Estimated by a model fitted to DFT

## Im-3m Cr(111) on I4/mcm Ta2B(101)
ML-r2SCAN+rVV10 results
interface separation energy: 4.7 J m⁻²